These calculated values have been blurred a little, so none is exact

Crystal & Space group & Case & Theory & Remark & Result \\
\hline
InGaZnO4 & P2/m & complex of Li substituting for Zn and a Sn atom occupying a Ga site, an ordered alloy & approximate HSE06 & - & energy of the +1/0 transition above the valence band top 0.02 eV \\
monoclinic ZrO2 & - & C_O-Ti_Zr pair & approximate HSE06 & some electrons of C_O–Ti_Zr(-3) may be the host's own & (-2/-3) level measured from the valence band maximum 5.11 eV \\
β-Si3N4 & - & nitrogen vacancy beside a germanium atom occupying a silicon site & approximate HSE06 & - & +3/+1 charge-state transition energy above the VBM 0.14 eV \\
α-quartz SiO2 & - & F_O substitution next to Hf replacing a Si atom & approximate HSE06 & - & ε(+1/-1) above the valence band maximum 5.35 eV \\
h-BN & - & O on N's site next to Si on B's site & approximate HSE06 & - & +1/0 level, VBM-referenced 2.72 eV \\
corundum (Al2O3) & - & nearest-neighbor pair of a V_Al vacancy and F at an O site & approximate HSE06 & - & location of ε(0/-1) above the valence band edge 1.19 eV \\
zinc-blende GaP & - & nearest-neighbor pair of a V_Ga vacancy and Mg in place of one Ga atom & approximate HSE06 & Mg_Ga–v_Ga(-1) can rearrange into a lower defect; Mg_Ga–v_Ga can rearrange into a lower defect & thermodynamic -1/-2 level above the valence band 1 eV \\
alpha-GaN & - & F at an interstitial site in the first coordination shell of one B atom in place of a host Ga atom & approximate HSE06 & B_Ga–F_i(+1) can rearrange into a lower defect; B_Ga–F_i can rearrange into a lower defect; the host may rearrange around B_Ga–F_i(+1) & +1/0 ionization level above the VBM 0.63 eV \\
m-HfO2 & - & yttrium atom occupying a hafnium site next to interstitial lithium & approximate HSE06 & - & transition level above valence band (+1/0) -0.03 eV \\
cubic Sc2O3 & - & Zr on Sc's site next to Zr on Sc's site & approximate HSE06 & - & ε(-1/-2) − E_V 5.25 eV \\
rock-salt MgO & - & 1NN complex of a single Na atom replacing Mg with Ti on the Mg sublattice & approximate HSE06 & - & ε(0/-1) − E_V 5.61 eV \\
wurtzite AlN & P63mc & O at a site normally held by N adjacent to the N vacancy & approximate HSE06 & - & +2/+1 level, VBM-referenced 3.27 eV \\